Estimates from a network trained on simulations for materials that may not exist (not first-principles results).

When AgO4ScTi (P-4) (evaluated at temperature T = 300 K) is calculated with ML-r2SCAN meta-GGA, the lattice thermal conductivity κ_pure of isotopically pure material is 2.30 W/m·K. When a Ba interstitial in Ba2O4Sn (P3) is calculated with ML-r2SCAN with HSE06 band edges (remark: further charges may be stable), the (+/0) level relative to the valence band maximum is 3.97 eV. We ran ML-HSE06 hybrid DFT on Ba3Br2LaO5Tm (P6_3mc) and found that its optical permittivity ε_opt is 3.60. We ran ML-r2SCAN meta-GGA on the (001) surface of Cu13Ga2 (C2/m) and found that its work function is 4.54 eV. When AlCoFe4Si4 (R3m) is calculated with ML-r2SCAN meta-GGA, the compression modulus is 242 GPa. We ran ML-r2SCAN meta-GGA on the a-HfO2–crystalline Ti3Tl interface, with 7 interfacial O atoms per nm² (remark: a learned potential made the glass) and found that its W_sep (unrelaxed) is 3.34 J/m^2. When Zn2GeSiAs4 (I-4) is calculated with ML-r2SCAN meta-GGA, the direction-averaged phonon thermal conductivity of the isotopically pure crystal at 300 K from the Boltzmann transport equation with r2SCAN is 20.4 W/m·K. When migration of the Hg vacancy in BCuHg2S4 (I-42m) (ion charge: 2, path: the easiest) is calculated with ML-r2SCAN on a learned potential's paths, the diffusion barrier is 0.61 eV. We ran ML-r2SCAN meta-GGA on the (0001) surface of BaZnOTe (R3m) and found that its surface energy per unit area is 0.54 J/m^2. When V in dilute solid solution in C (R-3m) is calculated with ML-r2SCAN+rVV10, the heat of solution with respect to the pure elemental solute is 4.19 eV. When Sr3SnTe4 (R-3m) is calculated with ML-HSE06 hybrid DFT, the optical permittivity ε_opt is 7.47. We ran ML-r2SCAN+rVV10 with HSE06 band edges on Fm-3m PbF2(111) on Fm-3m BaF2(111) and found that its valence band offset of the film with respect to the substrate is 2.07 eV. We ran ML-r2SCAN+rVV10 on BaBi2Se4 (Cmcm) and found that its estimated band gap is 0.87 eV. We ran ML-r2SCAN meta-GGA on the (10-14) surface of HfCuCo4 (R-3) and found that its adsorption energy E_ads of F at the r2SCAN level is -2.06 eV. We ran ML-r2SCAN+rVV10 on amorphous Si49Al43B8 oxynitride with 42% N (remark: a learned potential made the glass) and found that its tensile modulus is 160 GPa. When F on O's site in BaBiSbO6 (P-31c) is calculated with ML-HSE06 hybrid DFT (remark: further charges may be stable), the (0/-) level relative to the valence band maximum is 2.75 eV.